These calculated values have been blurred a little, so none is exact

formula  space group  case  method  remark  result
cubic diamond (C)  -  As at a site normally held by C immediately neighbouring B substituting for C  approximate HSE06  -  binding energy at E_F = the valence band's top 1.26 eV
bixbyite In2O3  -  single Zr atom replacing In next to the C-on-O substitution  approximate HSE06  C_O–Zr_In(+7) may not be converged; the host may rearrange around C_O–Zr_In(+5); C_O–Zr_In(+5) may not be converged  transition level above valence band (+7/+5) 0.86 eV
2H-AlN  -  one Mg atom in place of a host Al atom and Mg substituting for Al side by side  approximate HSE06  -  complex binding energy, Mg_Al(-1) + Mg_Al(-1) → Mg_Al–Mg_Al(-2) -1.07 eV
polar orthorhombic HfO2  -  nearest-neighbor pair of a Ta_Hf substitution and N in place of one O atom  approximate HSE06  the host may rearrange around N_O–Ta_Hf(+6); N_O–Ta_Hf(+6) may not be converged  energy of the +6/+4 transition above the valence band top 0.99 eV
BAs  F-43m  Sn migration by the vacancy mechanism, zinc-blende, on B's site, paired with a vacancy of B, charge -2  approximate r2SCAN  The r2SCAN search in 216 sites also met a path whose top is at only about 3.6 eV  energy barrier for diffusion (excluding formation) (in all three dimensions) 3.71 eV
Al2O3  -  interstitial Zn atom in charge state +2, corundum  approximate HSE06  -  migration energy (in all three dimensions) 1.96 eV
c-Si  -  nearest-neighbour configuration of the H interstitial and C at an interstitial site  approximate HSE06  -  binding energy of the -1 complex 2.82 eV
zinc-blende ZnTe  -  C(i) carrying total charge -2  approximate HSE06  -  migration energy (in all three dimensions) 0.53 eV